{"formula": "Y₂MnScS₆", "sg": "P2₁/c, No. 14", "xc": "ML-DFT (r2SCAN)", "bulk modulus K [GPa]": 81}
{"formula": "CaBe₂Ge₂", "sg": "P4/nmm, No. 129", "xc": "ML-DFT (r2SCAN)", "bulk modulus K [GPa]": 77}
{"formula": "TaCrIrGe", "sg": "F4̄3m, No. 216", "xc": "ML-DFT (r2SCAN)", "bulk modulus K [GPa]": 259}
{"formula": "Zr₈Si₈IrPt", "sg": "Cm, No. 8", "xc": "ML-DFT (r2SCAN)", "bulk modulus K [GPa]": 157}
{"formula": "Ag₇Cd₆", "sg": "R3̄m, No. 166", "xc": "ML-DFT (r2SCAN)", "bulk modulus K [GPa]": 82}
{"formula": "Zr3ScAl16W8", "sg": "P-1", "xc": "ML-DFT (r2SCAN)", "bulk modulus K [GPa]": 161}
{"formula": "AgMg2AlS4", "sg": "I-42m", "xc": "ML-r2SCAN+rVV10", "bulk modulus K [GPa]": 67}
{"formula": "Te24P9Se8N3", "sg": "P4/mnc", "xc": "ML-DFT (r2SCAN)", "bulk modulus K [GPa]": 15}
{"formula": "Ce2Ni3Si5", "sg": "Ibam", "xc": "ML-DFT (r2SCAN)", "bulk modulus K [GPa]": 132}
{"formula": "ordered Cs₂Te₁.₅S₁.₅", "sg": "P1, No. 1", "xc": "ML-r2SCAN+rVV10", "bulk modulus K [GPa]": 16}
{"formula": "Zr5CO4", "sg": "I4/m", "xc": "ML-DFT (r2SCAN)", "bulk modulus K [GPa]": 215}
{"formula": "P₄O₇Se", "sg": "P1̄, No. 2", "xc": "ML-r2SCAN+rVV10", "bulk modulus K [GPa]": 11}